Calculated results with some random noise added

## monoclinic hafnium(IV) oxide [P21/c], pair made of Ti incorporated on the Hf sublattice and interstitial N
approximate HSE06 results
remark: a lower state of Ti_Hf–N_i(-4) may be missing; Ti_Hf–N_i can rearrange into a lower defect; N_i(-3) can rearrange into a lower defect; the host may rearrange around N_i(-3); N_i can rearrange into a lower defect
Eb for (Ti_Hf-N_i)⁴⁻ from Ti_Hf⁻ + N_i³⁻ (energy released on pairing): -0.23 eV

## rhombohedral perovskite lanthanum aluminium oxide, pair made of the Al vacancy and interstitial H
approximate HSE06 results
remark: the host may rearrange around v_Al–H_i(0)
Eb for neutral pair from neutral constituents (energy released on pairing): 6.26 eV

## hexagonal lanthanum sesquioxide, pair made of Ge incorporated on the La sublattice and Ge incorporated on the La sublattice
approximate HSE06 results
remark: some electrons of Ge_La–Ge_La(-4) may be the host's own; Ge_La–Ge_La(-4) may not be converged; the host may rearrange around Ge_La–Ge_La(-4)
Eb for Fermi level at the conduction band minimum (energy released on pairing): -1.51 eV

## α-quartz SiO2 [P3221], Mg on Si's site next to interstitial Li
approximate HSE06 results
remark: the host may rearrange around Mg_Si(0)
Eb for (Mg_Si-Li_i)⁺ from Mg_Si⁰ + Li_i⁺ (energy released on pairing): 0.86 eV

## ordered Hf0.5Zr0.5O2 [Pc], pair made of La incorporated on the Hf sublattice and Si incorporated on the Hf sublattice, ordered alloy
approximate HSE06 results
remark: the host may rearrange around La_Hf–Si_Hf(+1)
Eb for (La_Hf-Si_Hf)⁺ from La_Hf⁰ + Si_Hf⁺ (energy released on pairing): 0.49 eV

## alpha-aluminum(III) oxide, pair made of Ga incorporated on the Al sublattice and interstitial Cu
approximate HSE06 results
Eb for Fermi level at the valence band maximum (energy released on pairing): -0.03 eV

## CuAu-I ordered In0.5Ga0.5As [P-4m2], pair made of Be incorporated on the Ga sublattice and interstitial H, ordered alloy
approximate HSE06 results
Eb for neutral pair from neutral constituents (energy released on pairing): 1.15 eV

## indium gallium zinc oxide [P2/m], pair made of Li incorporated on the Zn sublattice and interstitial F, ordered alloy
approximate HSE06 results
remark: Li_Zn–F_i can rearrange into a lower defect; F_i can rearrange into a lower defect
Eb for (Li_Zn-F_i)²⁻ from Li_Zn⁻ + F_i⁻ (energy released on pairing): -0.7 eV

## zinc-blende indium monophosphide [F-43m], pair made of Cd incorporated on the In sublattice and the In vacancy
approximate HSE06 results
remark: Cd_In–v_In can rearrange into a lower defect; v_In can rearrange into a lower defect
Eb for (Cd_In-V_In)³⁻ from Cd_In⁻ + V_In²⁻ (energy released on pairing): -0.42 eV

## baddeleyite (zirconium(IV) oxide), pair made of C incorporated on the O sublattice and the O vacancy
approximate HSE06 results
Eb for neutral pair from neutral constituents (energy released on pairing): 3.37 eV

## bixbyite diindium trioxide, pair made of C incorporated on the O sublattice and the O vacancy
approximate HSE06 results
Eb for neutral pair from neutral constituents (energy released on pairing): 1.3 eV

## diamond cubic Si [Fd-3m], Bi on Si's site next to Zn on Si's site
approximate HSE06 results
Eb for Fermi level at the conduction band minimum (energy released on pairing): 1.11 eV

## hexagonal gallium mononitride, pair made of Ca incorporated on the Ga sublattice and interstitial F
approximate HSE06 results
remark: Ca_Ga–F_i can rearrange into a lower defect; F_i can rearrange into a lower defect
Eb for Fermi level in the middle of the gap (energy released on pairing): 0.4 eV

## 3C-carborundum [F-43m], pair made of B incorporated on the Si sublattice and the C vacancy
approximate HSE06 results
Eb for neutral pair from neutral constituents (energy released on pairing): 3.75 eV

## B1 magnesium monoxide, pair made of N incorporated on the O sublattice and N incorporated on the O sublattice
approximate HSE06 results
Eb for (N_O-N_O)²⁻ from N_O⁻ + N_O⁻ (energy released on pairing): -0.61 eV

## beta-Ga2O3 [C2/m], Be on Ga's site next to Ca on Ga's site
approximate HSE06 results
remark: the host may rearrange around Be_Ga–Ca_Ga(+1)
Eb for (Be_Ga-Ca_Ga)⁺ from Be_Ga⁺ + Ca_Ga⁰ (energy released on pairing): 1.3 eV

## tetragonal germanium(IV) oxide, pair made of Al incorporated on the Ge sublattice and F incorporated on the O sublattice
approximate HSE06 results
Eb for Fermi level at the conduction band minimum (energy released on pairing): 0.81 eV

## carbon [Fd-3m], pair made of a substitutional Ge dopant and a substitutional S dopant
approximate HSE06 results
Eb for (Ge_C-S_C)⁰ from Ge_C⁰ + S_C⁰ (energy released on pairing): -0.56 eV

## zinc-blende GaAs [F-43m], C on As's site next to a vacancy of As
approximate HSE06 results
remark: v_As can rearrange into a lower defect
Eb for neutral pair from neutral constituents (energy released on pairing): 1.51 eV

## zinc-blende aluminium arsenide, pair made of C incorporated on the As sublattice and interstitial H
approximate HSE06 results
Eb for neutral pair from neutral constituents (energy released on pairing): 2.6 eV

## zinc-blende cadmium(II) telluride [F-43m], pair made of interstitial H and interstitial H
approximate HSE06 results
Eb for neutral pair from neutral constituents (energy released on pairing): 3.19 eV

## wurtzite aluminium nitride [P63mc], pair made of Ge incorporated on the Al sublattice and the Al vacancy
approximate HSE06 results
remark: v_Al can rearrange into a lower defect
Eb for (Ge_Al-V_Al)⁺ from Ge_Al⁺ + V_Al⁰ (energy released on pairing): 0 eV

## C-type yttrium sesquioxide, pair made of Ca incorporated on the Y sublattice and interstitial H
approximate HSE06 results
Eb for (Ca_Y-H_i)²⁻ from Ca_Y⁻ + H_i⁻ (energy released on pairing): -0.31 eV

## cubic scandium sesquioxide [Ia-3], pair made of N incorporated on the O sublattice and the O vacancy
approximate HSE06 results
Eb for neutral pair from neutral constituents (energy released on pairing): 2.89 eV